ML-r2SCAN+U+rVV10 gives La8O15H6 (C2/m, monoclinic) a shear modulus of elasticity of 35.9 GPa.
ML-r2SCAN+rVV10 predicts that Tl2Sb4Te (R-3m, rhombohedral) has a shear modulus of elasticity of 16.9 GPa.